Machine-learning estimates, not calculations

At the ML-predicted HSE06 level, Cd on Si's site next to Mg on Hf's site in HfSiO4 (I41/amd) (remark: shallow levels aren't counted) shows a (2−/3−) thermodynamic transition level below the conduction band edge of 5.04 eV.

According to estimated HSE06, As(Si)–Hf(Si) in alpha-quartz SiO2 has an E_bind (As(Si)[−] + Hf(Si)[0] → (As(Si)–Hf(Si))[−], energy cost of separating the pair) of 0.81 eV.

At the ML-predicted HSE06 level, F(O)–Cl(i) in bixbyite Y2O3 shows an E_bind (F(O)[+] + Cl(i)[0] → (F(O)–Cl(i))[+], energy cost of separating the pair) of 0.3 eV.

According to surrogate HSE06, As on O's site next to Fe on Ge's site in alpha-quartz GeO2 (P3121) has an E_bind (EF = Ev + Eg/2, energy cost of separating the pair) of 1.74 eV.

According to ML-HSE06, Li(Hf)–Zr(Hf) in ferroelectric orthorhombic HfO2 (remark: shallow levels aren't counted) has a (−/3−) thermodynamic transition level below the conduction band edge of 4.42 eV.

According to estimated r2SCAN, Pd migration by the interstitial mechanism in YF3 (Pnma) (orthorhombic, charge +2) has a migration barrier of 1.82 eV.

At the surrogate r2SCAN level, Li migration by the vacancy mechanism in AlN (P63mc) (wurtzite, on Al's site, paired with a vacancy of Al, charge -5) shows a migration barrier of 2.12 eV.

According to ML-HSE06, Be on Si's site next to S on N's site in β-Si3N4 (P63/m) (remark: shallow levels aren't counted) has a (2+/+) thermodynamic transition level below the conduction band edge of 5.75 eV.

According to estimated HSE06, Al(C)–Ti(Si) in 4H-SiC has an E_bind (Al(C)[2+] + Ti(Si)[0] → (Al(C)–Ti(Si))[2+], energy cost of separating the pair) of 0.73 eV.

At the ML-HSE06 level, Zn(Al)–Zr(Al) in theta-Al2O3 shows an E_bind (Zn(Al)[−] + Zr(Al)[0] → (Zn(Al)–Zr(Al))[−], energy cost of separating the pair) of 0.19 eV.

At the estimated HSE06 level, Cl on O's site next to Cl on O's site in cubic Sc2O3 (Ia-3) (remark: shallow levels aren't counted) shows a (4+/2+) thermodynamic transition level below the conduction band edge of 5.48 eV.

According to ML-predicted HSE06, Re(Zr)–V(O) in baddeleyite (ZrO2) has an E_bind (Re(Zr)[0] + V(O)[+] → (Re(Zr)–V(O))[+], energy cost of separating the pair) of 0.63 eV.

According to ML-predicted HSE06, As(Si)–K(i) in zincblende SiGe (alloy in an ordered configuration) has an E_bind (As(Si)[+] + K(i)[+] + 2 e⁻ → (As(Si)–K(i))[0], energy cost of separating the pair) of 0.13 eV.

At the estimated r2SCAN level, interstitial Ta diffusion in ZnTe (F-43m, cubic) (zinc-blende, q = +1) shows a migration barrier of 1.26 eV.

According to surrogate HSE06, Be(Zr)–V(Si) in zircon-type ZrSiO4 has an E_bind (neutral pair from neutral constituents, energy cost of separating the pair) of 1.72 eV.

According to ML-predicted HSE06, P on C's site next to interstitial F in C (Fd-3m) has an E_bind (neutral pair from neutral constituents, energy cost of separating the pair) of 5.78 eV.